According to ML-r²SCAN, ZrMo₂N₄ (Pnnm) has a spin polarisation of the current of 22 %.
At the ML-r2SCAN+U level, Sr₂CoO₂F₂ (I4/mmm) shows an effective mass of electrons in the (001) plane of 4 m0.
According to ML-r²SCAN, Zr₂AgGe₂ (P4/mbm) has a volume-normalized absorption cross section of a small nanosphere in water (400–700 nm) of 12 μm²/μm³.
At the ML-r2SCAN+U level, Sr₄Tc₃SO₁₂ (Im3̄m) shows a root-mean-square Fermi velocity of 3.1 ×10⁵ m/s.